Machine-learning estimates, not calculations

Rh(001) on a W₅Si₃(101) substrate by surrogate r²SCAN+rVV10 (remark: this method has passed no lab check, and failed one on pairs that react) -> separation work 5.31 J m⁻²
hexagonal Sc₅Ge₃(0001) on top of rhombohedral TlSbTe₂(011̄2) by surrogate r²SCAN+rVV10 (remark: this method failed a lab check: work of separation) -> ideal work of separation (W_sep) 1.85 J m⁻²
cubic ZrRu(110) on top of cubic KCl(100) by surrogate r²SCAN+rVV10 (remark: this method failed a lab check: work of separation) -> ideal work of separation (W_sep) 0.5 J m⁻²
hexagonal Ta₂AlC(0001) on top of hexagonal GaN(101̄0) by surrogate r²SCAN+rVV10 (remark: this method failed a lab check: work of separation) -> ideal work of separation (W_sep) 3.99 J m⁻²
tetragonal La₂BiO₂(101) on top of TiO₂(112) [I4₁/amd] by surrogate r²SCAN+rVV10 (remark: this method failed a lab check: work of separation) -> ideal work of separation (W_sep) 1.51 J m⁻²
cubic Ca(111) on top of trigonal PdTe₂(0001) by surrogate r²SCAN+rVV10 -> ideal work of separation (W_sep) 2.33 J m⁻²
orthorhombic Pd₃S(001) on top of rhombohedral Ca₂PI(101̄4) by surrogate r²SCAN+rVV10 (remark: this method failed a lab check: work of separation) -> ideal work of separation (W_sep) 1.6 J m⁻²
cubic Co₂MnSi(110) on top of monoclinic ZrMo₂O₈(001) by surrogate r²SCAN+rVV10 (remark: this method failed a lab check: work of separation) -> ideal work of separation (W_sep) 1.25 J m⁻²
Pm-3m Pd3Sn(100) on Pm-3m ErMg(100) by surrogate r²SCAN+rVV10 -> ideal work of separation (W_sep) 4.07 J m⁻²
tetragonal Co₂B(101) on top of orthorhombic CaNb₂O₄(011) by surrogate r²SCAN+rVV10 (remark: this method failed a lab check: work of separation) -> ideal work of separation (W_sep) 2.67 J m⁻²
hexagonal FeSn(202̄1) on top of monoclinic BaBiO₃(101̄) by surrogate r²SCAN+rVV10 (remark: this method failed a lab check: work of separation) -> ideal work of separation (W_sep) 2.19 J m⁻²
monoclinic LiTa₃O₈(110) on top of tetragonal K₂PtCl₄(001) by surrogate r²SCAN+rVV10 -> ideal work of separation (W_sep) 0.25 J m⁻²